| Compound | Symmetry | System | Method | Remark | Result |
|---|---|---|---|---|---|
| calcium difluoride (CaF2) | No. 227 | (1 1 1) surface plane | ML-DFT-r2SCAN | - | E_surf 0.41 J/m² |
| BaCuTe2Se4 | No. 121 | (1 1 1) surface plane | ML-r2SCAN+rVV10 | - | E_vac − EF 4.64 eV |
| Li6RuH8 | No. 225 | - | ML-DFT-r2SCAN | - | static k value 10.9 |
| Pa3Ta2Se3S2 | No. 157 | - | ML-r2SCAN+rVV10 | - | shear modulus G 61 GPa |
| tetragonal pentavanadium trisilicide | - | (1 1 2) surface plane | ML-DFT-r2SCAN | - | E_surf 2.56 J/m² |
| Cs5AuP2 | No. 194 | (0001) surface plane | ML-r2SCAN+rVV10 | - | ionization energy 1.47 eV |
| Si2HN3 | No. 36 | - | ML-DFT-r2SCAN | - | average electron effective mass 0.52 mₑ |
| SbLuPt6Ag2B2 | No. 191 | (10-13) surface plane | ML-DFT-r2SCAN | - | E_surf 1.24 J/m² |
| low-pressure Mg3BN3(10-12)/hexagonal WSe2(0001) | - | - | ML-r2SCAN+rVV10 with HSE06 band edges | - | valence band discontinuity ΔEv (positive if higher in Mg3BN3) 0.19 eV |
| Ca4LaIn5 | P4/mmm | - | ML-DFT-r2SCAN | - | shear modulus G 22.0 GPa |
| La4WRu5 | No. 83 | (2 1 0) surface plane | ML-DFT-r2SCAN | - | E_vac − EF 2.85 eV |
| glassy SnO2-Ga2O3-Nb2O5 (molar ratio 88.9:6.7:4.4) | - | - | ML-DFT-r2SCAN | a learned potential made the glass | εs 14.9 |